CaCuIn<sub>4</sub> (Pmma) / ML-r²SCAN / imaginary part of the interband dielectric function at 0.5 eV 89